# ML estimates for materials that may not exist (not simulated directly)

[ML-r2SCAN+rVV10] cubic aluminum arsenide (100)/chalcopyrite silver aluminum telluride (103) interface (remark: this method failed a lab check): interface separation energy = 1.64 J/m2
[ML-r2SCAN+rVV10] C15 YRh2(100)/β-WP2(111) interface (remark: this method failed a lab check): interface separation energy = 3.55 J/m2
[ML-r2SCAN+rVV10] monoclinic scandium niobate (010)/cubic magnesium stannide (111) interface (remark: this method failed a lab check): interface separation energy = 0.85 J/m2
[ML-r2SCAN+rVV10] rhombohedral TlErS2(0001)/orthorhombic barium zinc fluoride (010) interface (remark: this method failed a lab check): interface separation energy = 0.24 J/m2
[ML-r2SCAN+rVV10] trigonal silicon ditelluride (0001)/trigonal silicon nitride (10-10) interface (remark: this method failed a lab check): interface separation energy = 0.77 J/m2
[ML-r2SCAN+rVV10] hexagonal niobium gallium carbide (0001)/tetragonal copper indium diselenide (101) interface (remark: this method failed a lab check): interface separation energy = 2.88 J/m2
[ML-r2SCAN+rVV10] Cmcm YGe3(010) on Pnma SrZrO3(010), fit 2 (remark: this method failed a lab check): interface separation energy = 1.82 J/m2
[ML-r2SCAN+rVV10] monoclinic hafnium oxide (11-1)/orthorhombic strontium pyrotantalate (010) interface (remark: this method failed a lab check): interface separation energy = 1.11 J/m2
[ML-r2SCAN+rVV10] R-3m Sb(0001) on R3m NaIO3(11-20) (remark: this method failed a lab check): interface separation energy = 0.23 J/m2
[ML-r2SCAN+rVV10] rhombohedral KLaTe2(10-14)/tetragonal barium peroxide (001) interface (remark: this method failed a lab check): interface separation energy = 0.53 J/m2
[ML-r2SCAN+rVV10] fcc aluminum(111)/cubic iridium(100) interface (remark: this method failed a lab check): interface separation energy = 6.05 J/m2
[ML-r2SCAN+rVV10] orthorhombic FeAl6(001)/titanium dioxide (110) [P4_2/mnm] interface (remark: this method failed a lab check): interface separation energy = 1.70 J/m2
[ML-r2SCAN+rVV10] P63/mmc Re(10-10) on Pna21 LiB3O5(210) (remark: this method failed a lab check): interface separation energy = 0.97 J/m2
[ML-r2SCAN+rVV10] cubic cadmium telluride (110)/orthorhombic Bi2TeO6(010) interface (remark: this method failed a lab check): interface separation energy = 0.69 J/m2
[ML-r2SCAN+rVV10] fluorite-type mercuric fluoride (100)/tetragonal tin monoxide (001) interface (remark: this method failed a lab check): interface separation energy = 1.87 J/m2
[ML-r2SCAN+rVV10] tetragonal AlInAs2(100) [zincblende (110)]/hexagonal BaAg5(0001) interface (remark: this method failed a lab check): interface separation energy = 1.35 J/m2